The numbers that follow are not calculations or measurements: all are machine-learned estimates of what the specified method would give. Some random noise has been added.

Note that the ML-HSE06 pair binding energy (energy of the isolated neutral defects minus that of the neutral pair) for a complex of the Sb-on-C substitution and Y substituting for Si at nearest-neighbour separation in 4H-SiC is 2.08 eV.
If you need the pair binding energy (energy of the isolated neutral defects minus that of the neutral pair) for a pair of adjacent defects in zinc-blende CdTe comprising the Cd vacancy and Mg occupying one Cd site, ML-HSE06 gives 0.3 eV.
If ML-HSE06 is used for an extra O atom between lattice sites and substitutional H on the O site on neighbouring sites in SnO2 (P42/mnm), the resulting neutral-pair binding energy (positive when the pair is more stable than its separate neutral parts) is 4.42 eV.
The binding energy that ML-HSE06 assigns to CdTe with an interstitial N atom sitting right next to interstitial C (remark: all defects neutral) is 3.7 eV.
Next is Ca substituting for Mg and the Li_i defect side by side in rock-salt MgO, where ML-HSE06 puts the pair binding strength (energy by which the neutral pair lies below its separate neutral constituents) at about 0.7 eV.
Based on ML-HSE06, the neutral-state binding energy for the defect formed when a vacancy on the O sublattice captures the Zr_i defect in quartz-type GeO2 is estimated at 1.70 eV.
What does ML-HSE06 give for the neutral complex binding energy of interstitial Fe and Fe on the Be sublattice in adjacent positions in the wurtzite BeO lattice? 1.3 eV.
In the ML-HSE06 description of the nearest-neighbour configuration of the Al interstitial and one Sc atom in place of a host Zn atom in zinc-blende ZnTe, the pair binding strength (energy by which the neutral pair lies below its separate neutral constituents) is 0.88 eV.
Next is Cr at a site normally held by Sn adjacent to Ti at an interstitial site in litharge-type SnO, where ML-HSE06 puts the pair binding energy (neutral charge states, negative if unbound) at 0.5 eV.
Next is monolayer WSe2 containing substitutional La on the W site and the Se monovacancy as nearest neighbours (remark: all defects neutral), where ML-HSE06 puts the pair binding energy at about 1.4 eV.
ML-HSE06 complex binding energy (sum of the two neutral formation energies minus that of the neutral pair) for an extra Au atom on the monolayer in the first coordination shell of Zr at a site normally held by W in monolayer WS2: 1.24 eV.
For a defect pair in InP with the Mg-on-In substitution next to Ag at an interstitial site, the pair binding energy (neutral charge states, negative if unbound) expected from ML-HSE06 is about 1.59 eV.
Evaluating the defect-defect binding energy for the defect formed when the S vacancy captures a single Cl interstitial in zinc-blende ZnS (remark: all defects neutral) with ML-HSE06 gives 6.9 eV.
According to ML-HSE06, the binding energy (energy released when two neutral defects form a neutral pair) for one vanadium atom in an interstitial position and one Zr atom in an interstitial position on neighbouring sites in SiC (F-43m) equals about 2.68 eV.
